Output of a DFT surrogate for possibly hypothetical materials (not calculations).

Task: estimate the ML-r2SCAN+rVV10 with HSE06 band edges result for a film of WC-type ZrTe (10-10) on tetragonal PrSF (001) (remark: this method failed a lab check; 4f levels left out).
Answer: n-type SBH 0.17 eV

Task: estimate the ML-r2SCAN+rVV10 with HSE06 band edges result for a film of cubic YP (100) on cubic ZnSe (110) (remark: this method failed a lab check).
Answer: n-type SBH 1.07 eV

Q: What does ML-r2SCAN+rVV10 with HSE06 band edges give for Fm-3m Ir(110) on I4/mmm Ba3In2O6(001) (remark: this method failed a lab check)?
A: The n-type SBH is -0.18 eV.

Q: What does ML-r2SCAN+rVV10 with HSE06 band edges give for Pnma Pd3B(001) on R-3m B6As(01-12) (remark: this method failed a lab check)?
A: The n-type SBH is 1.75 eV.

Task: estimate the ML-r2SCAN+rVV10 with HSE06 band edges result for C2/m Ni3Sn4(100) on Pmn21 Cu2MgSiSe4(010) (remark: this method failed a lab check).
Answer: n-type SBH 1.02 eV

Q: What does ML-r2SCAN+rVV10 with HSE06 band edges give for a film of hexagonal Sr (10-11) on cubic MgS (100), coincidence cell 2 (remark: this method failed a lab check)?
A: The n-type SBH is 0.47 eV.

Q: What does ML-r2SCAN+rVV10 with HSE06 band edges give for a film of tetragonal NbP (001) on rhombohedral BaSnF6 (11-20) (remark: this method failed a lab check)?
A: The n-type SBH is 0.73 eV.

Task: estimate the ML-r2SCAN+rVV10 with HSE06 band edges result for a film of rhombohedral PdCoO2 (01-12) on α-Ge3N4 (10-10) (remark: this method failed a lab check).
Answer: n-type SBH 2.35 eV

Q: What does ML-r2SCAN+rVV10 with HSE06 band edges give for R-3m PtCoO2(01-12) on Fm-3m CaS(100) (remark: this method failed a lab check)?
A: The n-type SBH is 1.87 eV.

Task: estimate the ML-r2SCAN+rVV10 with HSE06 band edges result for R32 Ni3S2(01-12) on Pm-3m CsCl(110) (remark: this method failed a lab check).
Answer: n-type SBH 2.88 eV

Task: estimate the ML-r2SCAN+rVV10 with HSE06 band edges result for a film of α-Al (100) on trigonal CuScS2 (11-20) (remark: this method failed a lab check).
Answer: n-type SBH 0.59 eV

Task: estimate the ML-r2SCAN+rVV10 with HSE06 band edges result for a film of cubic TiW (100) [bcc (100)] on zircon-type TbPO4 (110) (remark: this method failed a lab check; 4f levels left out).
Answer: n-type SBH 2.46 eV

Task: estimate the ML-r2SCAN+rVV10 with HSE06 band edges result for Pm-3m LiTl(110) on Pnma Ca2SiO4(010), fit 2 (remark: this method failed a lab check).
Answer: n-type SBH 1.60 eV

Task: estimate the ML-r2SCAN+rVV10 with HSE06 band edges result for a film of cubic Laves phase YPt2 (100) on cubic GaSb (110) (remark: this method failed a lab check).
Answer: n-type SBH 0.53 eV

Q: What does ML-r2SCAN+rVV10 with HSE06 band edges give for a film of orthorhombic ScGe2 (010) on tetragonal HgI2 (001) (remark: this method failed a lab check)?
A: The n-type SBH is -0.05 eV.

Task: estimate the ML-r2SCAN+rVV10 with HSE06 band edges result for a film of rhombohedral HgIn (11-20) on cubic AlSb (110) (remark: this method failed a lab check).
Answer: n-type SBH 1.08 eV